Rough figures, taken from calculations and perturbed at random.

For the Al-Mg pair (AlZn–MgZn) in zincite (ZnO), the approximate HSE06 hybrid DFT binding energy Eb (neutral defects, positive = bound) is about -0.2 eV.
The entry for a vanadium-for-Si substitution paired with F at an interstitial site in 4H-SiC (P63mc) records the approximate HSE06 hybrid DFT binding energy Eb (neutral defects, positive = bound) as about 1.98 eV.
Approximate r2SCAN meta-GGA predicts the binding energy Eb ((Si_Hf-Y_Hf) (q = -2) from Si_Hf (q = -1) + Y_Hf (q = -1), positive = bound) for Si on Hf's site next to Y on Hf's site in monoclinic HfO2 (P21/c) (remark: some electrons of Si_Hf–Y_Hf(-2) may be the host's own) to be -0.17 eV.
When the Al-In pair (AlZn–InZn) in wurtzite ZnO (P63mc) is treated with approximate HSE06 hybrid DFT, the binding energy Eb (neutral defects, positive = bound) is about -0.40 eV.
Estimated (2+/3+) thermodynamic transition level above the valence band edge for the Ba-W pair (BaHf–WHf) in monoclinic HfO2 (P21/c) (remark: the host may rearrange around Ba_Hf–W_Hf(+2); the host may rearrange around Ba_Hf–W_Hf(+3)) (approximate PBE0): 0.67 eV.
[approximate r2SCAN meta-GGA] The barrier to migration in the [0 0 1] direction for W migration by the interstitial mechanism in ZrSiO4 (I41/amd, zircon-type, charge +2, unpaired electrons: 2) (remark: If the spin changes on the way, to 0 unpaired electrons, the barrier in r2SCAN could be as low as 0.99 eV; If the spin changes on the way, to 0 unpaired electrons, the barrier in HSE06 could be as low as 1.05 eV) is 0.8 eV.
With the approximate r2SCAN meta-GGA functional, the binding energy Eb ((O_N-O_N) (q = -1) from O_N (q = -1) + O_N (q = 0), positive = bound) for the O-O pair (ON–ON) in h-BN (P63/mmc) works out to 2.54 eV.
The approximate HSE06 hybrid DFT result for the binding energy Eb (Fermi level at the host's own trapped hole's level, positive = bound) of the Na-O pair (NaCa–OF) in cubic CaF2 (Fm-3m) (remark: the host may rearrange around O_F(+2)) is about 0.9 eV.
The Em (3D) for Cu interstitial migration in anatase TiO2 (I41/amd, q=+1), according to approximate r2SCAN meta-GGA, is 0.56 eV.
What does approximate r2SCAN meta-GGA give for the solute energy within In0.5Ga0.5P referenced to that within GaAs of Mg substituting for Ga or In at the In0.5Ga0.5P/GaAs(001) interface (impurity sheet density 1.56×10¹⁴ cm⁻²)? -0.06 eV.
The entry for the interface of AlP0.4375As0.5625 with GaP0.5As0.5 on AlAs0.5625P0.4375(001) records the approximate HSE06 + spin-orbit coupling CBM of GaAs0.5P0.5 relative to AlAs0.5625P0.4375 as 0.28 eV.
We consider the Na-vacancy pair (NaMg–VMg) in cubic MgO (Fm-3m), for which the approximate HSE06 hybrid DFT binding energy Eb ((Na_Mg-Vac_Mg) (q = -1) from Na_Mg (q = -1) + Vac_Mg (q = 0), positive = bound) is about 0.33 eV.
For the Zn-vacancy pair (ZnIn–VIn) in bixbyite In2O3 (remark: Zn_In–v_In(-4) may not be converged), the approximate r2SCAN meta-GGA (4-/1-) thermodynamic transition level above the valence band edge is 2.11 eV.
Applied to B for Si in plane 1 (site 3, with 2 Ti and 3 Si as neighbours) at a contact of amorphous Ti0.50Si0.50 on Si, sample 15, approximate r2SCAN (Ansatz, on VASP's structure) gives the ΔSBH for electrons as -0.08 eV.
